{"compound": "Rb3Co2Ni4Au9", "space_group": "P-3m1", "method": "ML-r2SCAN", "phonon-limited resistivity at 300 K [μΩ cm]": 26.1}
{"compound": "NaCl-type DySb", "method": "ML-r2SCAN", "phonon-limited resistivity at 300 K [μΩ cm]": 22.0}
{"compound": "LiNi3B2", "space_group": "P6_222", "method": "ML-r2SCAN", "phonon-limited resistivity at 300 K [μΩ cm]": 22.3}
{"compound": "YbPtGa", "space_group": "Pnma", "method": "ML-PBEsol with spin–orbit coupling", "phonon-limited resistivity at 300 K [μΩ cm]": 30.0}
{"compound": "Ti5GeK3", "space_group": "P6_3/mcm", "method": "ML-r2SCAN", "phonon-limited resistivity at 300 K [μΩ cm]": 97}
{"compound": "TmMgS2", "space_group": "Fd-3m", "method": "ML-r2SCAN", "phonon-limited resistivity at 300 K [μΩ cm]": 36.5}
{"compound": "TbRuIn5", "space_group": "P4/mmm", "method": "ML-r2SCAN", "phonon-limited resistivity at 300 K [μΩ cm]": 16.7}
{"compound": "HfNbV2Te10", "space_group": "P-3m1", "method": "ML-PBEsol", "phonon-limited resistivity at 300 K [μΩ cm]": 150}
{"compound": "Ti9Cd3Fe8Rh4", "space_group": "P321", "method": "ML-r2SCAN", "phonon-limited resistivity at 300 K [μΩ cm]": 42.3}
{"compound": "SrNi5B2", "space_group": "Immm", "method": "ML-PBEsol", "phonon-limited resistivity at 300 K [μΩ cm]": 13.2}
{"compound": "Ni3InSn5", "space_group": "P6/mmm", "method": "ML-r2SCAN", "phonon-limited resistivity at 300 K [μΩ cm]": 18.0}
{"compound": "KLiSn", "space_group": "I4/mmm", "method": "ML-r2SCAN", "phonon-limited resistivity at 300 K [μΩ cm]": 45.6}